Learned estimates of DFT results.

Calculations on Hf2N [R-3m, #166] with ML-r2SCAN yield a T_lum (film thickness 10 nm) of 28.1 %. With ML-r2SCAN with HSE06's shift, we obtain for a-Si0.54B0.33P0.13O1.9 (remark: a learned potential made the glass; this method failed a lab check) a n at 633 nm of 1.467. With ML-r2SCAN, we obtain for OsIr7Mg8 [Pm-3m, #221] a Young's modulus E of 218 GPa. Calculations on Hf2(SeO3)2(SeO4) [C2/c, #15] with ML-r2SCAN yield a predicted hydrostatic deformation potential of the lowest direct gap (dE/d ln V) of 0.27 eV.